Lab notebook, p. 12: H5Hf2PtS, ML-estimated Youngs modulus = 112 GPa